RbLiN2 (Pmmm)
functional: ML-HSE
estimated band gap: 0.11 eV

MgSiAs2 (Pmc21)
functional: ML-HSE
estimated band gap: 0.93 eV

Na3Mn6Pd4O11F13 (R-3m)
functional: ML-HSE
estimated band gap: 1.34 eV

Cs3Na(SO4)Te (Pmn21)
functional: ML-HSE
estimated band gap: 3.47 eV

Pb3LiSiSe4I3 (P-3)
functional: ML-HSE
estimated band gap: 2.67 eV

AgCuCoF6 (C2/c)
functional: ML-HSE
estimated band gap: 2.59 eV

silver vanadium oxide (Ag3V4O12) (Cm)
functional: ML-HSE
estimated band gap: 0.17 eV

Ga2Ti3NbP6O24 (R3)
functional: ML-HSE
estimated band gap: 1.63 eV

mercury gallium fluoride (HgGa2F6) (Fd-3m)
functional: ML-HSE
estimated band gap: 4.27 eV

potassium tin nickel sulfide (K2SnNi3S2) (P-3m1)
functional: ML-HSE
estimated band gap: 0.00 eV

Zr3Ge2MoSe3S7 (Cm)
functional: ML-HSE
estimated band gap: 0.87 eV

ThSeS (Pnma)
functional: ML-G0W0 with spin-orbit coupling
estimated band gap: 1.48 eV

Rh3Ir2Mn10Se8S12 (P4122)
functional: ML-HSE06+D3
estimated band gap: 0.15 eV

barium gallate (P63)
functional: ML-G0W0 with spin-orbit coupling
estimated band gap: 5.72 eV

cesium gold calcium chloride (CsAuCa2Cl6) (Pa-3)
functional: ML-GW (G0W0@r²SCAN)
estimated band gap: 6.37 eV

W2HfCs2TeO12 (C2/m)
functional: ML-HSE
estimated band gap: 4.30 eV

FrSi3BP4 (P1)
functional: ML-HSE
estimated band gap: 2.07 eV

Ga6TeAs2Se9 (P4/nnc)
functional: ML-HSE
estimated band gap: 1.80 eV

intermetallic Lu3NiRhIn4 (P-6)
functional: ML-HSE
estimated band gap: 0.00 eV

In2SrO2S2 (Pc)
functional: ML-HSE
estimated band gap: 2.84 eV

(NH4)6Zn6RhCl21 (R-3)
functional: ML-evGW0
estimated band gap: 5.69 eV

calcium aluminum hafnium oxide (CaAl2HfO6) (I41/a)
functional: ML-HSE
estimated band gap: 6.31 eV

Ag2CaSrNa2Br12 (R3)
functional: ML-HSE
estimated band gap: 0.96 eV

barium iron tantalate (C2/m)
functional: ML-GW (G0W0@r²SCAN)
estimated band gap: 2.96 eV